| compound | space group | system | functional | ionization potential (IP) [eV] |
|---|---|---|---|---|
| (10-11) Cr2Se3 surface | No. 148 | from the bulk band edges | ML-r2SCAN | 5.4 |